All results below come from a machine-learned surrogate that estimates what the named method would give; none is a calculation or measurement. Some random noise has been added.

Our estimated r²SCAN estimate of the segregation energy (final minus initial energy as the dopant leaves the semiconductor interior for the best interface site) for the Al_i defect at the Si(110) face beneath a layer of V₃Ge (remark: an idealized interface) is about -2.26 eV.
The estimated HSE06 binding energy (positive if they attract) (between neutral defects) for a vacancy of O next to Be on Sn's site in rutile SnO2 (P42/mnm) is 3.78 eV.
The trapping energy (energy released when the neutral cluster binds one more neutral interstitial) obtained with estimated HSE06 for Mo at an interstitial site added to a cluster of three As substituted next to a vacancy in Ge is 2.8 eV.
The table lists the estimated HSE06 binding energy for neutral pair from neutral constituents (energy cost of separating the pair) for the O_i-Bi_O complex in sinoite (disilicon dinitride oxide) as 3.2 eV.
Result for C substituting for S as a nearest neighbour of the Hf-on-Mo substitution in MoS₂ monolayer, estimated HSE06 level, binding energy (neutral pair relative to its separate neutral parts, positive if bound): 0.63 eV.
Density functional theory with estimated r²SCAN puts the segregation energy for an extra Ta atom between lattice sites at the plane of contact between Sc₅Sn₃ (relaxed from COD 8104090) and Si(100) (remark: an idealized interface) at -2.3 eV.
Estimated r²SCAN segregation energy (negative when the best interface site is more stable than a site inside the semiconductor) for S at a site normally held by Ge at the buried interface of Mo₂N (relaxed from COD 1541975)-covered Ge(100) (remark: an idealized interface): about -2.16 eV.
